{"formula": "GaIn(AsO4)2", "sg": "No. 11", "xc": "ML-HSE06 hybrid DFT", "net magnetic moment μ [μ_B/atom]": 0.000}